Estimates, from a fitted model

Each compound, then its ML-estimated Hill shear modulus [GPa]
Ga0.81In0.19As0.76Sb0.24 (F-43m, no. 216) = 37.6
Ti3Si0.56Ge0.44C2 = 135
Cd0.06Mg0.94 = 18.9
NaCa4B3N6 = 46.1
Dy0.8Sc0.2AgGe = 55
ZrGaTa = 70
BaTb6Ga6Ni2Ge7 = 46.4
Mn5In = 57
GaRhF6 = 40.4
Zr2.2Si0.8Ni2 = 71
TbNaSi = 33.9
SrNd2Sc2O7 = 81
Zn2H2CO5 = 27.3
Er0.7Gd1.3Al3.05Ge3 = 42.4
ZnMnCu = 45.1
Lu0.9In0.1F3 = 44.1
GaMoO (Cmcm, no. 63) = 89
Tl3Eu2Hg4 = 15.6
ZrN0.8883O0.0468 = 148
Zr5Ga3 = 63
Zr2Fe9Pt3W4 = 94
MnBi2O4 = 26.4
Bi0.19Sb1.81Te3 = 18.9
HFe(SeO4)2 = 24.8
NbVW = 67
Nb2PbC = 70
FeLa2O4 = 55
BAs0.7P0.3 = 140
TmScSi = 55
Hf4AlN3 = 121
ScIr3 = 121
Y2Se3 = 25.8